Machine-learning estimates, not calculations

Q: What does ML-estimated r2SCAN+rVV10 give for the rhombohedral CsICl2(11-20)/trigonal Ge2As2Te5(0001) interface?
A: The work of separation is 0.2 J/m².

Q: What does ML-estimated r2SCAN+rVV10 give for Ni(111) deposited on YPO4(100) (remark: this method failed a lab check: a work of adhesion's change between two substrates)?
A: The work of separation is 0.9 J/m².

Task: estimate the ML-estimated r2SCAN+rVV10 result for the hexagonal VB2(10-12)/cubic SiC2N4(100) interface (remark: this method failed a lab check: work of separation).
Answer: work of separation 1.6 J/m²

Task: estimate the ML-estimated r2SCAN+rVV10 result for the tetragonal MoSi2(001)/trirutile ZnSb2O6(100) interface (remark: this method failed a lab check: work of separation).
Answer: work of separation 2.9 J/m²